Estimates for ideal, clean interfaces

Q: What does ML-r2SCAN+rVV10 give for AlP(110) [F-43m]/Ho2O2Se(01-11) [P-3m1]?
A: The separation work is 0.99 J/m2.

Q: What does ML-r2SCAN+rVV10 give for TaN(10-10) [P-6m2]/Ca(110) [Fm-3m]?
A: The separation work is 1.74 J/m2.

Task: estimate the ML-r2SCAN+rVV10 result for Mo(100) [Im-3m]/W(110) [Im-3m].
Answer: separation work 5.66 J/m2

Task: estimate the ML-r2SCAN+rVV10 result for BaNb4O6(100) [P4/mmm]/CdS(100) [F-43m] (remark: this method failed a lab check: work of separation).
Answer: separation work 1.81 J/m2